Approximate values from a learned model for possibly hypothetical materials (not simulated directly)

crystal  symmetry  case  method  remark  result
Si/In0.375Al0.625P on In0.0625Ga0.9375As(001)  -  -  ML-HSE06 + SOC  -  estimated first layer's gap 0.71 eV
Ca$_{4}$MnN$_{4}$  P$\bar{1}$  hydrogen in an interstitial position  ML-HSE06 hybrid DFT  further charges may be stable  transition level below conduction band (+1/0) 0.61 eV
ordered TaAl$_{1.75}$Ga$_{0.25}$B$_{2}$  P$\bar{4}$2c  -  ML-r2SCAN meta-GGA  -  width of hyperbolic range 0.001 eV
BiRh$_{2}$Te$_{3}$  Pc  -  ML-r2SCAN meta-GGA  -  cohesive energy 3.77 eV/atom
CaSb$_{2}$O$_{4}$  C2/m  temperature: 300 K  ML-r2SCAN+rVV10  -  lattice thermal diffusivity 2.73 mm²/s
TlAgSnF$_{6}$  P312  -  ML-r2SCAN shifted to the HSE06 gap  -  onset of direct absorption at 1 per μm 5.00 eV
MgPt2O4  I41/a  -  ML-r2SCAN meta-GGA  -  interband ε2 (2 eV) 1.74
Y$_{3}$ZrAl$_{8}$  R3m  -  ML-r2SCAN meta-GGA  -  elastic constant (C33) 190 GPa
BaAgCrSe$_{3}$  P2$_{1}$/m  -  ML-r2SCAN meta-GGA  -  Curie Weiss temperature 167 K
Y5CuGa4  P4/mmm  -  ML-r2SCAN meta-GGA  -  absorption of a small sphere in water (700 to 1350 nm) 3.77 μm²/μm³
Rb$_{3}$Mg$_{2}$NbAu$_{3}$S$_{6}$  P2$_{1}$/c  -  ML-r2SCAN and r2SCAN+rVV10  -  reflectance below the gap 0.156
Pt3H9Cl3GaOP  Cc  -  ML-HSE06 hybrid DFT  -  estimated band gap with spin-orbit coupling 2.19 eV